Cu3O5Si in No. 14 by ML-PBEsol+U → static ε_r 9.4
Ag2CrB6As5S4 in No. 47, (101) slab by ML-r²SCAN+rVV10 → VBM depth below vacuum 5.11 eV
Fm-3m Co(111) on Pnma K2SO4(001) by ML-r²SCAN+rVV10 with HSE06 band edges (remark: this method failed a lab check) → φ_Bn 3.66 eV
Ge–Si0.625Ge0.25Sn0.125 heterointerface, (001) orientation, at the in-plane lattice constant of Si by ML-HSE06+SOC (remark: this method failed a lab check) → valence band offset E_v(Ge) − E_v(Si0.625Ge0.25Sn0.125) 0.36 eV
Rh2Hf3C2 in No. 5, V_C (q = 0), C-rich regime by ML-DFT (r2SCAN) → defect formation energy 1.50 eV
Zr3BN5 in No. 143, (10-12) slab, from the bulk band edges by ML-DFT (r2SCAN) → VBM depth below vacuum 4.38 eV
AuSn3Se2 in P-3m1, (01-11) surface by ML-r²SCAN+rVV10 → E_vac − E_F 4.23 eV
Ti5Si3 in No. 140, one titanium and one silicon atom with their lattice sites swapped, charge: 0 by ML-DFT (r2SCAN) → formation energy of a close antisite pair 3.22 eV
ZnAlPtNi in No. 216, (210) slab by ML-DFT (r2SCAN) → E_vac − E_F 4.52 eV
Mg in P63/mmc, dilute Si solute by ML-DFT (r2SCAN) → enthalpy of solution from the pure element 0.08 eV
Ba2CBi in No. 55, one carbon and one barium atom with their lattice sites swapped, charge: 0 by ML-DFT (r2SCAN) → formation energy of a close antisite pair 6.10 eV
Zr4C3P in No. 194 by ML-DFT (r2SCAN) → free-carrier plasma frequency 3.42 eV
Mg6P3N in Ia-3 by ML-hybrid DFT (HSE06) → estimated VBM–CBM gap 2.04 eV
YGdCs2Se4 in No. 164 by ML-r²SCAN+rVV10 → hole effective mass m_h* 0.97 m₀
ScY5N6 in No. 12, Zr_Y, under the most favorable growth conditions for the defect by ML-r²SCAN with HSE06 band edges (remark: further charges may be stable) → ΔH_f (E_F = E_VBM + E_g/2) -1.03 eV
amorphous Hf28.9Bi8.4Al2.8O29.9N29.9 by ML-r²SCAN+rVV10 (remark: a learned potential made the glass) → mass density 9.41 g/cm^3
V3Ge in No. 59, (011) slab by ML-DFT (r2SCAN) → E_vac − E_F 4.25 eV
InPt gate electrode on a-HfO2 by ML-DFT (r2SCAN) (remark: a learned potential made the glass; this method failed a lab check) → effective work function 4.19 eV
SbMoO4 in No. 113, (110) slab by ML-r²SCAN+U → VBM depth below vacuum 5.69 eV
MoPd3Pt3 in Imm2, (011) surface by ML-DFT-PBEsol → E_vac − E_F 5.18 eV
SrP10 in Cmc21 by ML-hybrid DFT (HSE06) → estimated VBM–CBM gap 1.92 eV
AlGaN2(10-10) contacted by LaSe by ML-r²SCAN with HSE06 band edges (remark: this method failed a lab check) → φ_Bn 1.56 eV
film of Si(111) (Fd-3m) on Bi12GeO20(100) (I23) by ML-r²SCAN+rVV10 with HSE06 band edges → valence band offset E_v(Si) − E_v(Bi12GeO20) 1.97 eV
Rb2Ba2Cu3F12 in Pn-3 by ML-hybrid DFT (HSE06) → estimated VBM–CBM gap 4.87 eV